Machine-learning estimates, not calculations

ML-r2SCAN+rVV10 gives gallium arsenide (110) [F4̄3m] grown on SrCu₂O₂(100) [I4₁/amd] an ideal work of separation of 0.7 J/m2.